# Machine-learning estimates for real and hypothetical materials

With ML-r²SCAN+rVV10, we obtain for the Co(0001)/1L Bi2Se3 junction an energy per unit area to separate the interface into unrelaxed slabs of 1.9 J m⁻².

With ML-r²SCAN+rVV10, we obtain for the Ru(11-20)/1L PtS2 junction an energy per unit area to separate the interface into unrelaxed slabs of 4.7 J m⁻².

Calculations on the NbSe2/1L MoSSe (Se side down) junction with ML-r²SCAN+rVV10 yield an energy per unit area to separate the interface into unrelaxed slabs of 0.3 J m⁻².

Calculations on the Ag(100)/1L WSSe (Se side down) junction with ML-r²SCAN+rVV10 yield an energy per unit area to separate the interface into unrelaxed slabs of 0.7 J m⁻².

Calculations on monolayer ZrNCl on Nb2CS2 with ML-r²SCAN+rVV10 yield an energy per unit area to separate the interface into unrelaxed slabs of 0.3 J m⁻².

Calculations on the Ta(111)/1L ZrS3 junction with ML-r²SCAN+rVV10 yield an energy per unit area to separate the interface into unrelaxed slabs of 6.5 J m⁻².

Calculations on the CoSi2(110)/1L WSi2N4 junction with ML-r²SCAN+rVV10 yield an energy per unit area to separate the interface into unrelaxed slabs of 0.3 J m⁻².

With ML-r²SCAN+rVV10, we obtain for the Ti(0001)/1L ZrSe2 junction an energy per unit area to separate the interface into unrelaxed slabs of 2.6 J m⁻².

With ML-r²SCAN+rVV10, we obtain for the Pt(110)/1L PdS2 junction an energy per unit area to separate the interface into unrelaxed slabs of 1.8 J m⁻².

Calculations on monolayer phosphorene on Ga(010) with ML-r²SCAN+rVV10 yield an energy per unit area to separate the interface into unrelaxed slabs of 1.1 J m⁻².

With ML-r²SCAN+rVV10, we obtain for monolayer PtS2 on Os(0001) an energy per unit area to separate the interface into unrelaxed slabs of 1.9 J m⁻².

Calculations on the WSi2(110)/1L MoS2 junction with ML-r²SCAN+rVV10 yield an energy per unit area to separate the interface into unrelaxed slabs of 0.9 J m⁻².

Calculations on monolayer SnSe on TaS2 with ML-r²SCAN+rVV10 yield an energy per unit area to separate the interface into unrelaxed slabs of 0.5 J m⁻².

With ML-r²SCAN+rVV10, we obtain for the PdBi2/1L PtSe2 junction an energy per unit area to separate the interface into unrelaxed slabs of 0.4 J m⁻².

With ML-r²SCAN+rVV10, we obtain for the Mg(0001)/1L PdSe2 junction an energy per unit area to separate the interface into unrelaxed slabs of 3.4 J m⁻².

With ML-r²SCAN+rVV10, we obtain for the TiS2/1L PtS2 junction an energy per unit area to separate the interface into unrelaxed slabs of 0.3 J m⁻².

Calculations on the In(101)/1L MoTe2 junction with ML-r²SCAN+rVV10 yield an energy per unit area to separate the interface into unrelaxed slabs of 0.4 J m⁻².

Calculations on the Ni(100)/1L BiOBr junction with ML-r²SCAN+rVV10 yield an energy per unit area to separate the interface into unrelaxed slabs of 0.7 J m⁻².

Calculations on the Mo(110)/1L SnS junction with ML-r²SCAN+rVV10 yield an energy per unit area to separate the interface into unrelaxed slabs of 3.9 J m⁻².

With ML-r²SCAN+rVV10, we obtain for the VN(100)/1L ZrNCl junction an energy per unit area to separate the interface into unrelaxed slabs of 0.5 J m⁻².

Calculations on the Co(0001)/1L PdSe2 junction with ML-r²SCAN+rVV10 yield an energy per unit area to separate the interface into unrelaxed slabs of 3.0 J m⁻².

With ML-r²SCAN+rVV10, we obtain for the VN(100)/1L ZrS3 junction an energy per unit area to separate the interface into unrelaxed slabs of 0.7 J m⁻².

Calculations on the MoSi2(110)/1L SnO junction with ML-r²SCAN+rVV10 yield an energy per unit area to separate the interface into unrelaxed slabs of 1.3 J m⁻².

With ML-r²SCAN+rVV10, we obtain for the Rh(100)/1L Sb2Te3 junction an energy per unit area to separate the interface into unrelaxed slabs of 3.1 J m⁻².

With ML-r²SCAN+rVV10, we obtain for the Ca2N/1L PdSe2 junction an energy per unit area to separate the interface into unrelaxed slabs of 2.7 J m⁻².

With ML-r²SCAN+rVV10, we obtain for the TaBi2/1L MoSe2 junction an energy per unit area to separate the interface into unrelaxed slabs of 0.3 J m⁻².

Calculations on the Ga(010)/1L ZrS3 junction with ML-r²SCAN+rVV10 yield an energy per unit area to separate the interface into unrelaxed slabs of 0.9 J m⁻².

With ML-r²SCAN+rVV10, we obtain for the As(0001)/1L InSe junction an energy per unit area to separate the interface into unrelaxed slabs of 0.2 J m⁻².

With ML-r²SCAN+rVV10, we obtain for the ZrSiS/1L Bi2Te3 junction an energy per unit area to separate the interface into unrelaxed slabs of 0.3 J m⁻².

Calculations on monolayer WSSe (S side down) on Ru(11-20) with ML-r²SCAN+rVV10 yield an energy per unit area to separate the interface into unrelaxed slabs of 1.8 J m⁻².

With ML-r²SCAN+rVV10, we obtain for the ZrSiTe/1L Bi2Se3 junction an energy per unit area to separate the interface into unrelaxed slabs of 0.3 J m⁻².

With ML-r²SCAN+rVV10, we obtain for the Ag(100)/1L GeS junction an energy per unit area to separate the interface into unrelaxed slabs of 0.8 J m⁻².